amorphous Si71Mg22La7 oxide by ML-r2SCAN+rVV10 (remark: a learned potential made the glass) -> Young's modulus 75 GPa
non-crystalline In-Sn-Ga-O (cation ratio In:Sn:Ga = 52:43:5) by ML-r2SCAN+rVV10 (remark: a learned potential made the glass) -> density 6.70 g/cm³
Ag2Pb3S4Br4 (#164) by ML-r2SCAN+rVV10 -> bulk modulus 31.6 GPa
Pb(111) coating on Si2N2O(110) by ML-r2SCAN+rVV10 with HSE06 band edges -> electron barrier 4.23 eV